Within ML-r2SCAN+rVV10 with HSE06 band edges, P-6m2 WC(10-10) on R-3m NaLuS2(10-14) (remark: this method failed a lab check) is found to have an n-type Schottky barrier of 1.47 eV.
Within ML-r2SCAN+rVV10 with HSE06 band edges, orthorhombic zinc monoantimonide (001) contacted by CsCl-type VTc (100) (remark: this method failed a lab check) is found to have an n-type Schottky barrier of 0.54 eV.
orthorhombic rhodium(III) sulfide (100) contacted by orthorhombic BaPd (010) was studied in ML-r2SCAN+rVV10 with HSE06 band edges (remark: this method failed a lab check), where its n-type Schottky barrier equals 0.47 eV.
Within ML-r2SCAN+rVV10 with HSE06 band edges, cubic aluminum phosphide (110) contacted by orthorhombic Hf3AlN (021) (remark: this method failed a lab check) is found to have an n-type Schottky barrier of 0.53 eV.
Within ML-r2SCAN+rVV10 with HSE06 band edges, cubic rubidium chloride (100) contacted by tetragonal tungsten disilicide (001) (remark: this method failed a lab check) is found to have an n-type Schottky barrier of 3.03 eV.
trigonal tin disulfide (0001) contacted by hexagonal titanium (0001) was studied in ML-r2SCAN+rVV10 with HSE06 band edges (remark: this method failed a lab check), where its n-type Schottky barrier equals 0.81 eV.
hexagonal molybdenum disulfide (0001) contacted by hexagonal niobium disilicide (0001) was studied in ML-r2SCAN+rVV10 with HSE06 band edges (remark: this method failed a lab check), where its n-type Schottky barrier equals 0.46 eV.
ReO3-type scandium fluoride (100) contacted by orthorhombic chromium monoboride (111), coincidence cell 2 was studied in ML-r2SCAN+rVV10 with HSE06 band edges (remark: this method failed a lab check), where its n-type Schottky barrier equals 2.48 eV.
tetragonal magnesium fluoride (100) contacted by hexagonal vanadium diboride (10-11) was studied in ML-r2SCAN+rVV10 with HSE06 band edges (remark: this method failed a lab check), where its n-type Schottky barrier equals 2.74 eV.
cubic lanthanum aluminate (100) contacted by tetragonal tin (100), coincidence cell 3 was studied in ML-r2SCAN+rVV10 with HSE06 band edges (remark: this method failed a lab check), where its n-type Schottky barrier equals 1.22 eV.
t-HfO2 (100) contacted by B2 PrHg (111) was studied in ML-r2SCAN+rVV10 with HSE06 band edges (remark: this method failed a lab check; 4f levels left out), where its n-type Schottky barrier equals 1.52 eV.
rhombohedral RbTbSe2 (0001) contacted by monoclinic niobium triselenide (10-1) was studied in ML-r2SCAN+rVV10 with HSE06 band edges (remark: this method failed a lab check; 4f levels left out), where its n-type Schottky barrier equals 2.54 eV.